Estimates from a network trained on simulations for possibly hypothetical materials (not first-principles results):

With ML-r2SCAN with HSE06's shift, we obtain for non-crystalline As45Ge28Te27 (remark: a learned potential made the glass; this method failed a lab check) a predicted Tauc gap of 0.56 eV.